Ga(010) on Si3N4(10−10) (β-silicon nitride structure) / ML-r²SCAN+rVV10 with HSE06 band edges / electron injection barrier: 3.3 eV
Zn(0001) on TiO2(001) (brookite structure) / ML-r²SCAN+rVV10 with HSE06 band edges / electron injection barrier: 0.4 eV